Neural-network predictions for real and hypothetical materials.

With an ML model of the study of adsorption in HSE06 (starting from r2SCAN's structures), we obtain for the (107) Si₇La₁₂ surface (I4/mmm) a HSE06 adsorption energy of H₂O of -0.97 eV.
With ML-RPBE, we obtain for a (001) slab of Ba₆Sc₅O₂₀(LaO₄) (P1̄) a H adsorption energy (RPBE) of -0.17 eV.
Calculations on the (101̄0) CaFe₃Ge₂ surface (P6₃/mmc) with an ML model of the study of adsorption in HSE06+D4 (starting from r2SCAN's structures) yield an O adsorption energy (HSE06+D4) of -1.54 eV.
With ML-r2SCAN, we obtain for the (201̄) ZrSb₂ surface (C2/m) a ΔE_ads(OH) at the r²SCAN level of -0.72 eV.
Calculations on the (110) BaAg₄Ga₂ surface (I4/mmm) with an ML model of the study of adsorption in HSE06 (starting from r2SCAN+rVV10's structures) yield a HSE06 adsorption energy of CO of -0.50 eV.
Calculations on the (010) TaNa₅C₄ surface (C2/m) with an ML model of the study of adsorption in HSE06 (starting from r2SCAN+rVV10's structures) yield a sulfur adsorption energy calculated with the HSE06 hybrid functional of -1.81 eV.
With ML-RPBE, we obtain for the (010) surface of Pu2Ti3Si2Pt2 (C2/m) a CO adsorption energy (RPBE) of -2.00 eV.
With ML-r2SCAN, we obtain for the (001) Mo₂BN surface (Cmcm) a ΔE_ads(OH) at the r²SCAN level of -1.12 eV.
Calculations on the (311) surface of ScMo2 (Fd-3m) with an ML model of the study of adsorption in HSE06+D4 (starting from r2SCAN's structures) yield a H adsorption energy (HSE06+D4) of -1.22 eV.
With an ML model of the study of adsorption in HSE06+D4 (starting from r2SCAN's structures), we obtain for the (120) SrGa₂Te₂S₂ surface (Cccm) a H adsorption energy (HSE06+D4) of 0.71 eV.
Calculations on the (010) Mg₂Si₅O₁₂ surface (I222) with ML-RPBE yield a N adsorption energy (RPBE) of 1.97 eV.
Calculations on the (10-11) surface of ReAu5Bi3Sc9 (P-3) with an ML model of the study of adsorption in HSE06+D4 (starting from r2SCAN's structures) yield an E_ads of COOH (HSE06+D4) of -2.63 eV.